Calculated results with some random noise added

- o-hafnium oxide (space group Pca2$_{1}$), ($\mathrm{Ta_{Hf}}$–$\mathrm{Al_{Hf}}$) defect complex: approximate HSE06 (remark: some electrons of Al_Hf–Ta_Hf(-3) may be the host's own; some electrons of Al_Hf–Ta_Hf(-4) may be the host's own; Al_Hf–Ta_Hf(-4) may not be converged) transition level above valence band (-3/-4) 5.13 eV
- h-boron nitride, ($\mathrm{Be_{B}}$–$\mathrm{Be_{B}}$) defect complex: approximate HSE06 binding energy (positive if they attract) (Be_B(-1) + Be_B(0) → Be_B–Be_B(-1)) 0.89 eV
- hexagonal lanthanum oxide (space group P$\bar{3}$m1), Ge–vacancy pair moving on the La sublattice, -2 charge state: approximate r2SCAN (remark: The lowest form's or the saddle's largest moves, in the smaller cell and then in HSE06, add up to over 0.8 Å, so HSE06's value is less sure) migration barrier (within the (0 0 1) plane) 1.82 eV
- silicon-I, $\mathrm{S_{Si}}$: approximate HSE06 transition level above valence band (+2/+1) 0.52 eV
- HfZrO4 (space group Pc), Br migration by the interstitial mechanism, ordered ferroelectric, charge +1: approximate HSE06 migration barrier (along [0 0 1]) 0.98 eV
- wurtzite aluminum nitride, ($\mathrm{Ti_{Al}}$–$\mathrm{Li_{Al}}$) defect complex: approximate HSE06 transition level above valence band (0/-1) 1.31 eV
- bixbyite yttrium oxide (space group Ia$\bar{3}$), diffusion of interstitial Ar, neutral: approximate HSE06 migration barrier (in all three dimensions) 2.3 eV
- zinc-blende gallium arsenide, ($\mathrm{Ga_{As}}$–$\mathrm{Cu_{Ga}}$) defect complex: approximate HSE06 (remark: Cu_Ga–Ga_As can rearrange into a lower defect) binding energy (positive if they attract) (Cu_Ga(-1) + Ga_As(-1) → Cu_Ga–Ga_As(-2)) 1.16 eV